formula & space group & case & functional & remark & E(0/+1) - E$_{VBM}$ [eV] \\
\hline
Sr3Ga2Sb4 & C2/c & Sb vacancy & ML-DD-RSH-CAM & further charges may be stable & 0.28 \\